At the ML-r²SCAN+rVV10 with HSE06 band edges level, ML SnSe supported on RuO$_{2}$(110) (remark: this method failed a lab check) shows an electron injection barrier of 0.99 eV.
At the ML-r²SCAN+rVV10 with HSE06 band edges level, ML MoS$_{2}$ supported on ZrC(100) (remark: this method failed a lab check) shows an electron injection barrier of 0.17 eV.
At the ML-r²SCAN+rVV10 with HSE06 band edges level, ML BiOI supported on Ti$_{3}$C$_{2}$Cl$_{2}$ (remark: this method failed a lab check) shows an electron injection barrier of -0.11 eV.
According to ML-r²SCAN+rVV10 with HSE06 band edges, ML MoSe$_{2}$ supported on VS$_{2}$ (remark: this method failed a lab check) has an electron injection barrier of 1.51 eV.
At the ML-r²SCAN+rVV10 with HSE06 band edges level, ML WS$_{2}$ supported on Rh(111) (remark: this method failed a lab check) shows an electron injection barrier of 0.94 eV.
At the ML-r²SCAN+rVV10 with HSE06 band edges level, ML WS$_{2}$ supported on Nb$_{2}$CS$_{2}$ (remark: this method failed a lab check) shows an electron injection barrier of 1.76 eV.
At the ML-r²SCAN+rVV10 with HSE06 band edges level, ML PbI$_{2}$ supported on TaN(110) (remark: this method failed a lab check) shows an electron injection barrier of 1.04 eV.
At the ML-r²SCAN+rVV10 with HSE06 band edges level, ML BiOI supported on CoSi$_{2}$(111) (remark: this method failed a lab check) shows an electron injection barrier of 0.06 eV.
At the ML-r²SCAN+rVV10 with HSE06 band edges level, ML InSe supported on Sc(0001) (remark: this method failed a lab check) shows an electron injection barrier of 0.91 eV.
According to ML-r²SCAN+rVV10 with HSE06 band edges, ML PtS$_{2}$ supported on Cd(10$\bar{1}$0) (remark: this method failed a lab check) has an electron injection barrier of 0.72 eV.
According to ML-r²SCAN+rVV10 with HSE06 band edges, ML WSi$_{2}$N$_{4}$ supported on ZrC(100) (remark: this method failed a lab check) has an electron injection barrier of 0.73 eV.
At the ML-r²SCAN+rVV10 with HSE06 band edges level, monolayer SnS2 on Rh(110) (remark: this method failed a lab check) shows an electron injection barrier of 0.61 eV.
At the ML-r²SCAN+rVV10 with HSE06 band edges level, ML arsenene supported on Mg(10$\bar{1}$0) (remark: this method failed a lab check) shows an electron injection barrier of 0.50 eV.
At the ML-r²SCAN+rVV10 with HSE06 band edges level, ML PtSe$_{2}$ supported on Co(0001) (remark: this method failed a lab check) shows an electron injection barrier of 1.05 eV.
According to ML-r²SCAN+rVV10 with HSE06 band edges, ML α-In$_{2}$Se$_{3}$ (octahedral In down) supported on PtTe$_{2}$ (remark: this method failed a lab check) has an electron injection barrier of -0.41 eV.
At the ML-r²SCAN+rVV10 with HSE06 band edges level, ML SnO supported on Ti(0001) (remark: this method failed a lab check) shows an electron injection barrier of 1.63 eV.
According to ML-r²SCAN+rVV10 with HSE06 band edges, monolayer PdS2 on W(110) (remark: this method failed a lab check) has an electron injection barrier of 1.11 eV.
At the ML-r²SCAN+rVV10 with HSE06 band edges level, ML BiOI supported on Cu$_{3}$Au(111) (remark: this method failed a lab check) shows an electron injection barrier of -0.45 eV.
According to ML-r²SCAN+rVV10 with HSE06 band edges, ML GaS supported on Y(0001) (remark: this method failed a lab check) has an electron injection barrier of 1.59 eV.
At the ML-r²SCAN+rVV10 with HSE06 band edges level, ML MoS$_{2}$ supported on IrO$_{2}$(110) (remark: this method failed a lab check) shows an electron injection barrier of 1.25 eV.
At the ML-r²SCAN+rVV10 with HSE06 band edges level, ML WSSe (S side down) supported on Pd(100) (remark: this method failed a lab check) shows an electron injection barrier of 0.91 eV.
At the ML-r²SCAN+rVV10 with HSE06 band edges level, ML BiOBr supported on CoSi$_{2}$(110) (remark: this method failed a lab check) shows an electron injection barrier of -0.16 eV.
At the ML-r²SCAN+rVV10 with HSE06 band edges level, ML MoS$_{2}$ supported on WSi$_{2}$(110) (remark: this method failed a lab check) shows an electron injection barrier of 0.50 eV.
According to ML-r²SCAN+rVV10 with HSE06 band edges, ML MoSSe (S side down) supported on TaN(110) (remark: this method failed a lab check) has an electron injection barrier of 0.52 eV.